Q: What does ML-r²SCAN give for RaPrSiH (space group P3m1) (at 300 K)?
A: The median speed (heat carriers) is 1.75 km/s.

Q: What does ML-r2SCAN+rVV10 give for Ho(OH)2Br (space group P21/m) (at 300 K)?
A: The median speed (heat carriers) is 2.19 km/s.